Learned estimates of DFT results for known or invented materials:

Task: estimate the ML-r2SCAN result for Si7N in No. 215.
Answer: V/N 18 Å³/atom

Task: estimate the ML-r2SCAN result for Ba3Zn2Sn3 in No. 63.
Answer: V/N 32 Å³/atom

Q: What does ML-r2SCAN+U give for Cu2SeO6 in No. 2?
A: The V/N is 12 Å³/atom.

Task: estimate the ML-r2SCAN+U result for LiLa9In3Ni8O21 in P1.
Answer: V/N 14 Å³/atom

Task: estimate the ML-r2SCAN+rVV10 result for PtO(CO3) in No. 13.
Answer: V/N 11 Å³/atom

Task: estimate the ML-r2SCAN+U result for Ni7Y2O10 in No. 8.
Answer: V/N 10 Å³/atom

Q: What does ML-r2SCAN+rVV10 give for Si12H11FO4S in No. 2?
A: The V/N is 15 Å³/atom.

Task: estimate the ML-HSE06 result for Hg6Pd5Ru4O22 in I4/mmm.
Answer: V/N 12 Å³/atom